Neural-network predictions (not simulated directly).

We ran ML-r²SCAN on a-La42Al34Sr24 (remark: a learned potential made the glass; the modulus is about 15% above a fully relaxed glass's) and found that its modulus of elasticity in tension is 30.7 GPa.

When melt-quenched amorphous Ti34Sb28Te15Se23 is calculated with ML-r2SCAN+rVV10 (remark: a learned potential made the glass), the modulus of elasticity in tension is 43.9 GPa.

We ran ML-r²SCAN on a-Co81Hf14Ta5 (remark: a learned potential made the glass; the modulus is about 15% above a fully relaxed glass's) and found that its modulus of elasticity in tension is 151 GPa.

When amorphous In28Ge10Te62 is calculated with ML-r2SCAN+rVV10 (remark: a learned potential made the glass), the modulus of elasticity in tension is 25.3 GPa.

We ran ML-r²SCAN on amorphous W24B65Ni11 (remark: a learned potential made the glass; the modulus is about 15% above a fully relaxed glass's) and found that its modulus of elasticity in tension is 259 GPa.

When melt-quenched amorphous Mg0.56B0.36Si0.08O0.63N0.42 is calculated with ML-r2SCAN+rVV10 (remark: a learned potential made the glass), the modulus of elasticity in tension is 113 GPa.

When a-Fe45Ta45Zr10 is calculated with ML-r²SCAN (remark: a learned potential made the glass; the modulus is about 15% above a fully relaxed glass's), the modulus of elasticity in tension is 125 GPa.

We ran ML-r2SCAN+rVV10 on amorphous Ti46B25Al15Se14 oxynitride with 5% N (remark: a learned potential made the glass) and found that its modulus of elasticity in tension is 85 GPa.